Compound  Space group  System  Functional  Remark  Result
amorphous Tm0.8Nb0.2O1.7 on GaN  -  -  ML-r2SCAN with hybrid band edges  a learned potential made the glass; this method failed a lab check; 4f levels left out  electron barrier 1.28 eV
CdHgAs4S38  C2  Sn_S  ML-DD-RSH-CAM  further charges may be stable  transition level above valence band (0/-1) 2.17 eV
Li3P(10-10) on top of SrN2O6(100)  -  -  ML-r2SCAN+rVV10  this method failed a lab check  work of separation 0.55 J/m²
Pnma YAlO3(100) on P42/mnm ZnF2(101)  -  -  ML-r2SCAN+rVV10  this method failed a lab check  work of separation 1.98 J/m²
RaRhIrO6  P312  -  ML-DFT (r2SCAN)  -  predicted band gap 0.05 eV
ScBO3  P21212  single B ↔ Sc site swap, charge: 0  ML-DFT (r2SCAN)  -  energy to exchange two nearby atoms 3.92 eV
LuYV2O8  P21  F_O  ML-hybrid DFT (HSE06)  further charges may be stable  transition level above valence band (0/-1) 4.38 eV
Ta6V3Co3C2 (001)  Imm2  -  ML-DFT (r2SCAN)  -  surface energy 3.07 J/m2
In0.5Ga0.5As0.3125P0.6875–AlAs heterointerface, pseudomorphic on GaAs0.875Sb0.125(001)  -  -  ML-HSE06 + SOC  this method failed a lab check  hole barrier from the first layer into the second 0.26 eV
InGaO3  C2/c  (100) surface, from the bulk band edges  ML-hybrid DFT (HSE06)  -  ionization energy 8.37 eV
In40Sb35As2P3  Pm  -  ML-DFT (r2SCAN)  -  electronic permittivity by r2SCAN 14.5
AlP  F-43m  (111) surface  ML-r2SCAN+rVV10  -  ionization energy 5.58 eV